Machine-learning estimates, not calculations

{"compound": "cubic ThTe (110) deposited on tetragonal FePt (001)", "method": "estimated r²SCAN+rVV10", "work of separation [J/m²]": 3.36}
{"compound": "orthorhombic CoB (210) deposited on tetragonal YSi₂ (001)", "method": "estimated r²SCAN+rVV10", "work of separation [J/m²]": 3.1}
{"compound": "cubic Nb (111) deposited on orthorhombic ScGe₂ (021)", "method": "estimated r²SCAN+rVV10", "work of separation [J/m²]": 3.78}
{"compound": "cubic ThGe (100) deposited on tetragonal V₈N (110)", "method": "estimated r²SCAN+rVV10", "work of separation [J/m²]": 3.35}
{"compound": "hexagonal Y₅Ge₃ (0001) deposited on orthorhombic ThS₂ (001)", "method": "estimated r²SCAN+rVV10", "remark": "this method failed a lab check: work of separation", "work of separation [J/m²]": 1.98}
{"compound": "cubic ZnGa₂O₄ (111) deposited on trigonal La₂O₂S (0001)", "method": "estimated r²SCAN+rVV10", "work of separation [J/m²]": 1.63}
{"compound": "orthorhombic NdScO₃ (001) deposited on rhombohedral Ba₃Nb₂O₈ (011̄2)", "method": "estimated r²SCAN+rVV10", "work of separation [J/m²]": 1.41}
{"compound": "P6/mmm YSi2(10-11) on Pm-3m SrMg(111)", "method": "estimated r²SCAN+rVV10", "work of separation [J/m²]": 1.56}
{"compound": "cubic YP (100) deposited on orthorhombic YGe₃ (010)", "method": "estimated r²SCAN+rVV10", "work of separation [J/m²]": 2.1}
{"compound": "Rh(111) on Al-ended Ti2AlN(0001) (211 MAX structure)", "method": "estimated r²SCAN+rVV10", "remark": "this method has passed no lab check, and failed one on pairs that react", "work of separation [J/m²]": 4.91}
{"compound": "orthorhombic FeAl₃Si₂ (100) deposited on cubic NdTe (100)", "method": "estimated r²SCAN+rVV10", "work of separation [J/m²]": 1.32}
{"compound": "Pm-3m LaSn3(111) on P63/mmc InGaO3(10-10)", "method": "estimated r²SCAN+rVV10", "remark": "this method failed a lab check: work of separation", "work of separation [J/m²]": 1.34}